ML estimates (not simulated directly).

| Compound | Symmetry | System | Theory | Ionization potential (IP) [eV] |
|---|---|---|---|---|
| monoclinic Ba2 O17 P6(011) | #4 | from the bulk band edges | ML-r²SCAN | 7.5 |
| orthorhombic Ba1 Fe2 Ge1 Se6(001) | #18 | from the bulk band edges | ML-r²SCAN | 5.4 |
| monoclinic Ba2 H6 Mg1 O6(001) | #14 | from the bulk band edges | ML-HSE | 5.8 |
| triclinic Ba1 C6 O13(111) | #2 | from the bulk band edges | ML-HSE | 8.8 |
| hexagonal Al1 Ba1 O7 Sc1 Zn3(10-10) | #186 | from the bulk band edges | ML-HSE | 6.4 |
| triclinic Cu1 Sc1 Sr1 Te3(001) | #2 | from the bulk band edges | ML-HSE | 4.6 |
| tetragonal Bi1 Cr1 Ga1 O6(110) | #102 | from the bulk band edges | ML-r²SCAN | 6.8 |
| NaAlTe2 | I-42d | (110) surface, from the bulk band edges | ML-HSE | 5.8 |
| K2BiPuS4 | P2/m | (010) surface, from the bulk band edges | ML-HSE | 4.6 |
| monoclinic Mo1 O6 Se1 Sr1(011) | #14 | from the bulk band edges | ML-r²SCAN | 7.1 |
| monoclinic Li4 O6 Os1 Rh1(110) | #5 | from the bulk band edges | ML-HSE | 5.1 |
| hexagonal Ga1 La3 Ni1 S7(0001) | #173 | from the bulk band edges | ML-HSE | 6.2 |
| orthorhombic Ba1 P4 Te2(410) | #62 | from the bulk band edges | ML-r²SCAN+rVV10 | 4.9 |
| tetragonal F10 Mg4 Sr1(121) | #87 | from the bulk band edges | ML-HSE | 10.3 |
| CaSO3 | C2221 | (510) surface, from the bulk band edges | ML-r²SCAN+U | 6.4 |
| orthorhombic Be1 Ge1 Li2 S4(010) | #20 | from the bulk band edges | ML-HSE | 6.8 |